Q: What does ML-DFT (r2SCAN) give for BaSr2Y6O12 (P-6)?
A: The shear modulus is 63 GPa.